Q: What does ML-r2SCAN+U on a learned potential's paths give for Reᵢ migration in MnScReO₇ in P3̄, trigonal (ion charge: 2, path: the easiest)?
A: The migration barrier is 1.84 eV.

Task: estimate the ML-r²SCAN result for the point defect V_Pt[0] in Nb₄Pt₂Rh in I4cm, tetragonal (Pt-rich).
Answer: formation energy 3.16 eV

Q: What does ML-r2SCAN and HSE06 give for CaLu₂O₄ in Fd3̄m, cubic?
A: The static dielectric constant is 12.5.

Task: estimate the ML-r2SCAN and HSE06 result for GdCl3 in P63/m.
Answer: static dielectric constant 8.8